Surrogate-model predictions

Q: What does ML-estimated r²SCAN+rVV10 give for Cmce Ga(001) on I4/mmm NbGa3(001)?
A: The interfacial work of separation is 2.33 J/m².

Q: What does ML-estimated r²SCAN+rVV10 give for Ag$_{3}$PO$_{4}$(110) [P$\bar{4}$3n]/KCl(110) [Fm$\bar{3}$m]?
A: The interfacial work of separation is 0.71 J/m².

Q: What does ML-estimated r²SCAN+rVV10 give for Im-3m Fe(110) on P4/mmm MnPt(001)?
A: The interfacial work of separation is 4.4 J/m².

Task: estimate the ML-estimated r²SCAN+rVV10 result for YPtSb(100) [F$\bar{4}$3m]/ScN(100) [Fm$\bar{3}$m].
Answer: interfacial work of separation 1.24 J/m²

Task: estimate the ML-estimated r²SCAN+rVV10 result for Cr$_{2}$AlC(0001) [P6$_{3}$/mmc]/VB(010) [Cmcm].
Answer: interfacial work of separation 5.97 J/m²

Task: estimate the ML-estimated r²SCAN+rVV10 result for R-3 BaSnF6(01-12) on Pna21 BeSiN2(010).
Answer: interfacial work of separation 1.74 J/m²

Q: What does ML-estimated r²SCAN+rVV10 give for AlN(0001)B [P6$_{3}$mc]/SiC(111)B [F$\bar{4}$3m]?
A: The interfacial work of separation is 3.9 J/m².

Q: What does ML-estimated r²SCAN+rVV10 give for P63/mmc Be(0001) on P-62m Pt2Ge(10-11)?
A: The interfacial work of separation is 3.28 J/m².